Properties predicted by machine learning for real and hypothetical materials (not simulated directly).

1. F-43m GaP(110)/I4_1/amd HfSiO4(100) heterointerface: ML-r2SCAN+rVV10 with HSE06 band edges valence-band edge of GaP above that of HfSiO4 3.84 eV